crystal & space group & theory & G-modulus [GPa] \\
\hline
Ta$_{7}$Te$_{12}$ & C2/m, No. 12 & ML-r²SCAN+rVV10 & 29.7 \\
Sm$_{3}$Mn$_{4}$Sn$_{4}$ & R3m, No. 160 & ML-DFT-r2SCAN & 42.7 \\
Gd4NiTe2 & Pnma & ML-DFT-r2SCAN & 28.3 \\
WNb5 & C2/m & ML-DFT-r2SCAN & 36.6 \\
MnSeO4·5H2O & P-1 & ML-r²SCAN+rVV10 & 14.6 \\
Sn3O2F2 & P-1 & ML-DFT-r2SCAN & 13.4 \\
Al$_{4}$SnC$_{4}$ & P6$_{3}$cm, No. 185 & ML-DFT-r2SCAN & 113 \\
CoGa4 & C2/m & ML-DFT-PBEsol & 42.0 \\